Estimated by a model fitted to DFT

crystal & theory & remark & work of separation [J m-2] \\
\hline
Cr$_5$B$_3$ (112) (I4/mcm) deposited on YSi$_2$ (001) (I4$_1$/amd) & ML-predicted r²SCAN+rVV10 & - & 3.61 \\
Cr$_2$AlC (0001) (P6$_3$/mmc) deposited on TmTl (111) (Pm$\bar{3}$m) & ML-predicted r²SCAN+rVV10 & - & 3 \\
R-3m Bi(01-12) on F-43m DyNiSb(110) & ML-predicted r²SCAN+rVV10 & this method failed a lab check: work of separation & 1.2 \\
Cu(001) on B-ended Mo2B(001) (CuAl2 structure) & ML-predicted r²SCAN+rVV10 & this method has passed no lab check, and failed one on pairs that react & 3.6 \\
P4/mmm TiAl(110) on Pm-3m MgPd(100) & ML-predicted r²SCAN+rVV10 & - & 3.5 \\
HfTe$_3$ (001) (P2$_1$/m) deposited on NbP (001) (I4$_1$md) & ML-predicted r²SCAN+rVV10 & - & 2.52 \\
HfB$_2$ (10$\bar{1}$1) (P6/mmm) deposited on TbTe (100) (Fm$\bar{3}$m) & ML-predicted r²SCAN+rVV10 & - & 1.53 \\
P63/mmc MoS2(0001) on Fm-3m CaS(100) & ML-predicted r²SCAN+rVV10 & - & 0.33 \\
WP$_2$ (010) (Cmc2$_1$) deposited on TmMg (110) (Pm$\bar{3}$m) & ML-predicted r²SCAN+rVV10 & - & 3.14 \\
Ru (10$\bar{1}$0) (P6$_3$/mmc) deposited on ScRh$_3$ (110) (Pm$\bar{3}$m) & ML-predicted r²SCAN+rVV10 & - & 4.6 \\
W$_5$Si$_3$ (110) (I4/mcm) deposited on LaNbO$_4$ (110) (C2/c) & ML-predicted r²SCAN+rVV10 & this method failed a lab check: work of separation & 1.45 \\
CsCuO (110) (Cmcm) deposited on YPO$_4$ (100) (I4$_1$/amd) & ML-predicted r²SCAN+rVV10 & - & 0.34 \\
Pnma Ni2Si(101) on Pnma PdGe(101) & ML-predicted r²SCAN+rVV10 & - & 3.36 \\
CoSi (110) (P2$_1$3) deposited on Ir (100) (Fm$\bar{3}$m) & ML-predicted r²SCAN+rVV10 & - & 4.65 \\
Im-3m Fe(110) on P4/nmm Bi2OS2(001) & ML-predicted r²SCAN+rVV10 & this method failed a lab check: work of separation & 2.23 \\
LuMg (110) (Pm$\bar{3}$m) deposited on Ti (0001) (P6$_3$/mmc) & ML-predicted r²SCAN+rVV10 & - & 3.15 \\
TiGe$_2$ (010) (Fddd) deposited on CeO$_2$ (111) (Fm$\bar{3}$m) & ML-predicted r²SCAN+rVV10 & this method failed a lab check: work of separation & 1.45 \\
Cmcm YGe3(010) on P63/mmc V2AlC(0001) & ML-predicted r²SCAN+rVV10 & - & 4.1 \\
MnGa (001) (P4/mmm) deposited on YCu$_5$ (10$\bar{1}$0) (P6/mmm) & ML-predicted r²SCAN+rVV10 & - & 3.09 \\
P-3m1 Sb2Te(0001) on P-3m1 SrMg2N2(0001) & ML-predicted r²SCAN+rVV10 & this method failed a lab check: work of separation & 0.5 \\
AgInO$_2$ (01$\bar{1}$2) (R$\bar{3}$m) deposited on Si$_2$CN$_4$ (100) (Aea2) & ML-predicted r²SCAN+rVV10 & - & 1.37 \\
Rh (100) (Fm$\bar{3}$m) deposited on LaRu$_2$ (110) (Fd$\bar{3}$m) & ML-predicted r²SCAN+rVV10 & - & 4.66 \\
Ni$_3$B (010) (Pnma) deposited on MoSe$_2$ (0001) (P6$_3$/mmc) & ML-predicted r²SCAN+rVV10 & this method failed a lab check: work of separation & 1.53 \\
Pt (111) on ruthenium diboride-type RuB$_2$ (110) & ML-predicted r²SCAN+rVV10 & this method has passed no lab check, and failed one on pairs that react & 4.3 \\
MgS (100) (Fm$\bar{3}$m) deposited on AlN (10$\bar{1}$0) (P6$_3$mc) & ML-predicted r²SCAN+rVV10 & - & 1.12 \\
BaPd (010) (Cmcm) deposited on BeO (11$\bar{2}$0) (P6$_3$mc) & ML-predicted r²SCAN+rVV10 & this method failed a lab check: work of separation & 0.6 \\
P6/mmm YSi2(10-11) on Fm-3m K2O(111) & ML-predicted r²SCAN+rVV10 & this method failed a lab check: work of separation & 0.41 \\
VTc (100) (Pm$\bar{3}$m) deposited on AlSb (100) (F$\bar{4}$3m) & ML-predicted r²SCAN+rVV10 & this method failed a lab check: work of separation & 3.38 \\
InBi (102) (P4/nmm) deposited on Sr$_2$NI (10$\bar{1}$4) (R$\bar{3}$m) & ML-predicted r²SCAN+rVV10 & this method failed a lab check: work of separation & 0.64 \\
Hf (0001) (P6$_3$/mmc) deposited on ZnTe (111)B (F$\bar{4}$3m) & ML-predicted r²SCAN+rVV10 & this method failed a lab check: work of separation & 2.08 \\
Be(0001) on SiO2(110) (rutile structure) & ML-predicted r²SCAN+rVV10 & this method failed a lab check: a work of adhesion's change between two substrates & 0.77 \\
Ca$_2$Sn (001) (Pnma) deposited on GaN (10$\bar{1}$0) (P6$_3$mc) & ML-predicted r²SCAN+rVV10 & - & 1.45 \\